Estimates, from a fitted model

# ML-estimated formation enthalpy [eV atom⁻¹]; ML-estimated room-temperature thermal conductivity [W/(m K)]; ML-estimated average atomic volume [Å³]; ML-estimated Debye temperature Θ_D [kelvins]
AgCdSeBr: -0.58 0.57 26.8 138
Na₆P₄S₉: -0.9 1.5 22.6 251
Re₂SrO₈ (rhenium strontium oxide) [P31m, trigonal]: -2.0 1.9 16.47 213
Pt₀.₉₄Pd₀.₀₆S₂ (platinum palladium sulfide): -0.36 57 18.29 247
AlFO: -3.7 25 9.65 828
Ce₂Zn₃S₆ (cerium zinc sulfide): -1.6 1.4 21.7 295
AgLiSe₂ (silver lithium selenide) [I4̄2d, tetragonal]: -0.55 1.0 22.0 181
Tl2GeF6: -2.3 1.1 17.05 156
lutetium monosilicide: -0.9 26 19.83 352
Cr₁₇S₁₅ (chromium sulfide): -0.8 4.0 14.94 367
KNdCl4: -2.6 1.1 28.1 203
RbAg₂Br₃ (rubidium silver bromide): -1.0 0.24 31.1 115
Ta0.77Zr0.272In0.7664Sb0.1916: -0.29 10 20.1 264
TeRh₃: -0.17 14 15.77 279
BaAl intermetallic: -0.25 6.6 34.4 206
Cu₂Ge (copper germanide): -0.03 58 13.33 317
S₂H₄O₃: -0.79 1.8 12.11 247
MgSeH₂O₅ [C2/c, monoclinic]: -1.5 2.7 10.56 436
Pr5As3: -1.3 4.4 27.4 232
Bi₄Se₅ (bismuth selenide): -0.30 6.6 29.4 162
Sc5Ge3: -1.0 3.6 20.0 427
Na7AsS6: -1.1 1.2 22.7 285
CoSb4O7: -1.4 2.1 15.61 260
La2MnN3: -1.4 3.8 14.99 383